Estimated by a model fitted to DFT

Fd3̄m SrPd₂(100) grown on P4₂/mnm MoO₂(001) by ML-r2SCAN+rVV10 → separation work 1.9 J/m2
P4₂/mnm MoO₂(100) grown on P4/mmm CoPt(100) by ML-r2SCAN+rVV10 → separation work 2 J/m2